1. triclinic C22H30MgO10(112) surface (P-1, triclinic), from the bulk band edges: ML-r²SCAN+rVV10 ionization potential 5.8 eV
2. CoHfF6 (R-3), (01-12) surface, from the bulk band edges: ML-HSE06 ionization potential 8.8 eV
3. barite-type RaSO4(101) surface, from the bulk band edges: ML-HSE06 ionization potential 6.8 eV
4. tetragonal NiCs2Se16(210) surface (P42/nbc, tetragonal), from the bulk band edges: ML-r²SCAN+rVV10 ionization potential 4.8 eV
5. orthorhombic WSnOCl4(010) surface (Pbcm, orthorhombic), from the bulk band edges: ML-r²SCAN+U ionization potential 6.1 eV
6. monoclinic V2Sr2O7(110) surface (C2/m, monoclinic), from the bulk band edges: ML-r²SCAN ionization potential 6.5 eV
7. rhombohedral NiCdF6(01-12) surface (R-3m, rhombohedral), from the bulk band edges: ML-HSE06 ionization potential 11.1 eV
8. monoclinic V2Cu2O7(110) surface (C2/m, monoclinic), from the bulk band edges: ML-r²SCAN ionization potential 7.2 eV
9. K2Ni(STe4)2·6H2O (P21/c), (010) surface, from the bulk band edges: ML-HSE06 ionization potential 4.7 eV
10. orthorhombic UKO3Br(113) surface (Cmcm, orthorhombic), from the bulk band edges: ML-r²SCAN+U ionization potential 7.1 eV
11. CsNiBr3 (P63/mmc), (0001) surface, from the bulk band edges: ML-HSE06 ionization potential 6.6 eV
12. monoclinic WSrO4(010) surface (P2/c, monoclinic), from the bulk band edges: ML-HSE06 ionization potential 8.2 eV
13. triclinic TiRbBr3(011) surface (P-1, triclinic), from the bulk band edges: ML-HSE06 ionization potential 4.4 eV
14. PdO2 (P63mc), (11-20) surface, from the bulk band edges: ML-r²SCAN ionization potential 7.6 eV
15. orthorhombic Y2BaS4(100) surface (Pnma, orthorhombic), from the bulk band edges: ML-HSE06 ionization potential 4.9 eV
16. Y2Ag2Sn2TeS6 (P-1), (001) surface, from the bulk band edges: ML-HSE06 ionization potential 5.4 eV